Estimates from a network trained on simulations for materials that may not exist (not simulated directly)

Calculations on monoclinic AlO$_5$SbSr$_2$ (P2$_1$) with ML-r²SCAN yield an effective mass (holes) of 4 m0.
Calculations on tetragonal HKO$_2$Rb$_2$ (I4mm) with ML-r²SCAN yield an effective mass (holes) of 5 m0.
With ML-r2SCAN+U+rVV10, we obtain for trigonal Br$_6$InMnSb (P$\bar{3}$1c) an effective mass (holes) of 0.9 m0.
Calculations on monoclinic Ge$_2$Mn$_2$O$_{12}$PtSe (C2/c) with ML-r2SCAN+U yield an effective mass (holes) of 4 m0.
Calculations on orthorhombic Ca$_4$NSbSe (Cmcm) with ML-r2SCAN+rVV10 yield an effective mass (holes) of 0.5 m0.
Calculations on triclinic C$_{34}$H$_{22}$N$_4$O$_8$ (P$\bar{1}$) with ML-r2SCAN+rVV10 yield an effective mass (holes) of 8 m0.
Calculations on orthorhombic H$_3$IrLi$_{16}$O$_{10}$ (P2$_1$2$_1$2$_1$) with ML-r²SCAN yield an effective mass (holes) of 20 m0.
With ML-r2SCAN+U, we obtain for tetragonal CsF$_{11}$Fe$_2$Sr$_2$ (I4/mmm) an effective mass (holes) of 12 m0.
With ML-r2SCAN+U, we obtain for triclinic Co$_3$F$_{10}$Mn$_3$OS (P$\bar{1}$) an effective mass (holes) of 10 m0.
Calculations on triclinic C$_9$H$_{10}$BrNO$_4$Sr (P$\bar{1}$) with ML-r2SCAN+rVV10 yield an effective mass (holes) of 9 m0.
With ML-r2SCAN+rVV10, we obtain for triclinic Cl$_4$H$_2$MoO$_4$Rb (P$\bar{1}$) an effective mass (holes) of 9 m0.
With ML-r²SCAN, we obtain for Li3Tl6RhF18 (P4/nnc) an effective mass (holes) of 10 m0.
Calculations on cubic IK$_3$Te (Pm$\bar{3}$m) with ML-r2SCAN+rVV10 yield an effective mass (holes) of 1.9 m0.
Calculations on tetragonal As$_5$O$_{18}$Tl$_2$U$_2$ (P4/n) with ML-r2SCAN+U yield an effective mass (holes) of 17 m0.
Calculations on Ba2Pb3O8 (C2/m) with ML-r²SCAN yield an effective mass (holes) of 4 m0.
Calculations on monoclinic MoNbO$_7$Sc (Cm) with ML-r²SCAN yield an effective mass (holes) of 4 m0.
Calculations on triclinic Al$_{10}$Mg$_5$Se$_{30}$Sn$_4$Ti (P$\bar{1}$) with ML-r²SCAN yield an effective mass (holes) of 2.7 m0.
Calculations on monoclinic Ba$_2$Cu$_2$Te$_5$Th (C2/m) with ML-r2SCAN+rVV10 yield an effective mass (holes) of 0.6 m0.
Calculations on trigonal CdCl$_6$KY (P$\bar{3}$1c) with ML-r2SCAN+rVV10 yield an effective mass (holes) of 10 m0.
With ML-r2SCAN+rVV10, we obtain for Na4NpSc4S10 (P42/mnm) an effective mass (holes) of 6 m0.
Calculations on orthorhombic Br$_6$K$_4$Mg (Cmcm) with ML-r2SCAN+rVV10 yield an effective mass (holes) of 4 m0.
Calculations on trigonal FrNaPRb (P$\bar{3}$m1) with ML-r2SCAN+rVV10 yield an effective mass (holes) of 3.1 m0.
With ML-r²SCAN, we obtain for LaCuF6 (R-3) an effective mass (holes) of 17 m0.
Calculations on triclinic C$_{24}$H$_{32}$CdN$_4$O$_{14}$S$_2$ (P$\bar{1}$) with ML-r2SCAN+rVV10 yield an effective mass (holes) of 11 m0.